| Crystal | Symmetry | System | Functional | Remark | Result |
|---|---|---|---|---|---|
| YSeF | P6$_{3}$/mmc | Se$_\text{F}$, under the most favorable growth conditions for the defect | ML-r2SCAN with HSE06 band edges | further charges may be stable | formation energy (charge +1, Fermi level at VBM) 1.21 eV |
| In0.25Ga0.75Sb/In0.6875Al0.3125As on GaSb(001) | - | - | ML-HSE06 + spin-orbit coupling | - | predicted energy gap of the second layer 0.68 eV |
| K$_{2}$Sr$_{3}$Cl$_{8}$ | Amm2 | - | ML-r2SCAN+rVV10 | - | cohesive energy with SOC 4.08 eV/atom |
| glassy Si$_{33}$C$_{48}$N$_{16}$H$_{3}$ (at.%, density 2.903 g/cm³) | - | - | ML-r2SCAN+rVV10 | a learned potential made the glass | average bond length 1.744 Å |
| K$_{2}$Ni$_{3}$TeO$_{8}$ | P2$_{1}$3 | - | ML-DFT (r2SCAN) | - | Young's modulus E 114 GPa |
| MnGaTi(PO4)3 | R3c | - | ML-r2SCAN+U | - | shear sound velocity 4.16 km s⁻¹ |
| Mo$_{5}$Si$_{3}$ | I4/mcm | - | ML-DFT (r2SCAN) | - | elastic constant C$_{11}$ 445 GPa |
| CdGaPSe | P21/c | - | ML-r2SCAN+rVV10 | - | predicted minimum direct band gap 1.37 eV |
| CoO8Sr4Ta | Cmmm | - | ML-r2SCAN+U | - | v$_{l}$ 6.31 km s⁻¹ |
| CaLaNiO$_{4}$ | I4mm | - | ML-r2SCANh | - | maximum local magnetic moment 1.03 μB |
| SrPtBi | F$\bar{4}$3m | - | ML-DFT (r2SCAN) | - | SOC-corrected formation energy -0.71 eV/atom |
| Rb2CsAlH6 | Fm-3m | - | ML-r2SCAN + spin-orbit coupling | - | valence-band spin-splitting strength α$_{v}$ 0.0000 eV Å |